Learned estimates of DFT results for real and hypothetical materials.

[ML-r2SCAN+rVV10 with HSE06 band edges] cadmium(II) selenide (space group P6_3mc), Li-on-Cd substitution (remark: further charges may be stable): transition level above valence band (0/-1) = 0.11 eV
[ML-r2SCAN with HSE06 band edges] Ge5Si11 (space group P1), Al on Ge's site (remark: further charges may be stable): transition level above valence band (0/-1) = 0.01 eV
[ML-DD-RSH-CAM] SbPO3 (space group P2_1/c), native P interstitial (remark: further charges may be stable): transition level above valence band (0/-1) = 3.50 eV
[ML-r2SCAN+rVV10 with HSE06 band edges] indium(II) sulfide (space group R3m), N-on-S substitution (remark: further charges may be stable): transition level above valence band (0/-1) = 0.57 eV
[ML-r2SCAN+rVV10 with HSE06 band edges] thallium indium selenide Tl3InSe4 (space group I-42m), Se-on-In antisite defect (remark: further charges may be stable): transition level above valence band (0/-1) = 0.28 eV
[ML-r2SCAN with HSE06 band edges] Ba(IO3)2 (space group Pbcn), O vacancy (remark: further charges may be stable): transition level above valence band (0/-1) = 3.39 eV
[ML-HSE06] FrAgF6 (space group R-3m), Ni on Ag's site (remark: further charges may be stable): transition level above valence band (0/-1) = 2.44 eV
[ML-HSE06] Ca2GeS3 (space group Immm), Ca-on-Ge antisite defect (remark: further charges may be stable): transition level above valence band (0/-1) = 2.14 eV
[ML-HSE06] CaZnGe2O6 (space group R3), Ca-on-Ge antisite defect (remark: further charges may be stable): transition level above valence band (0/-1) = 1.02 eV
[ML-HSE06] hafnium(IV) oxide (space group Pnma), F-on-O substitution (remark: further charges may be stable): transition level above valence band (0/-1) = 5.19 eV
[ML-r2SCAN with HSE06 band edges] scandium oxyiodide (space group I4/m), Ba-on-Sc substitution (remark: further charges may be stable): transition level above valence band (0/-1) = 0.41 eV
[ML-DD-RSH-CAM] lanthanum disulphide (space group I-42d), S vacancy (remark: further charges may be stable): transition level above valence band (0/-1) = 1.52 eV
[ML-r2SCAN with HSE06 band edges] NaS2Se3 (space group Cc), S vacancy (remark: further charges may be stable): transition level above valence band (0/-1) = 1.77 eV
[ML-HSE06] CZGeS (space group Pmn2_1), Ga-on-Ge substitution (remark: further charges may be stable): transition level above valence band (0/-1) = 0.08 eV
[ML-r2SCAN with HSE06 band edges] Ta2FePtSn2 intermetallic (space group I-42d), B-on-Sn substitution (remark: further charges may be stable): transition level above valence band (0/-1) = 0.26 eV
[ML-r2SCAN with HSE06 band edges] calcium titanosilicate (space group C2/c), N-on-O substitution (remark: further charges may be stable): transition level above valence band (0/-1) = 2.05 eV
[ML-r2SCAN with HSE06 band edges] Be2Si2AsP3 (space group C2), O-on-P substitution (remark: further charges may be stable): transition level above valence band (0/-1) = 1.40 eV
[ML-r2SCAN with HSE06 band edges] copper magnesium gallium sulfide CuMg2GaS4 (space group I-42m), Zn-on-Mg substitution (remark: further charges may be stable): transition level above valence band (0/-1) = 3.13 eV
[ML-HSE06] barium antimonide Ba5Sb4 (space group Cmce), Mn-on-Sb substitution (remark: further charges may be stable): transition level above valence band (0/-1) = 0.34 eV
[ML-r2SCAN+rVV10 with HSE06 band edges] gallium sulfide Ga2S5 (space group I4/m), Cl-on-S substitution (remark: further charges may be stable): transition level above valence band (0/-1) = 1.83 eV
[ML-HSE06] lanthanum copper oxyselenide (space group P4/nmm), N-on-O substitution (remark: further charges may be stable): transition level above valence band (0/-1) = 0.01 eV
[ML-HSE06] BaPb2IF5 (space group P4/nmm), F vacancy (remark: further charges may be stable): transition level above valence band (0/-1) = 3.48 eV
[ML-r2SCAN with HSE06 band edges] thallium platinum selenide TlPt2Se3 (space group P-3m1), As-on-Se substitution (remark: further charges may be stable): transition level above valence band (0/-1) = 0.21 eV
[ML-HSE06] NaLaScTaO6 (space group P3_1), N-on-O substitution (remark: further charges may be stable): transition level above valence band (0/-1) = 1.95 eV